crystal; space group; system; theory; formation enthalpy [eV]
BaMgGeO4; P63; neutral O vacancy, O-rich; ML-r2SCAN; 4.05
AlIrIn6; P4/mmm; neutral aluminum vacancy defect (v_{Al}), Al-rich regime; ML-r2SCAN; -0.14
cesium difluorophosphate; Pnma; neutral fluorine vacancy defect (v_{F}), F-rich regime; ML-r2SCAN; 5.60
GaSi3C3N; P3m1; neutral nitrogen vacancy defect (v_{N}), N-rich regime; ML-r2SCAN; 5.16
NiMoN2; P63/mmc; neutral nitrogen vacancy defect (v_{N}), N-rich regime; ML-r2SCAN; 1.87
CaSb2O4; P42/mbc; neutral Sb vacancy, Sb-rich; ML-r2SCAN; 5.33
Na2Sr2CaMgAs2S2; P-3m1; neutral sulfur vacancy defect (v_{S}), S-rich regime; ML-r2SCAN; 5.44
LiPd2Cu2; R-3m; neutral Li vacancy, Li-rich; ML-r2SCAN; 1.72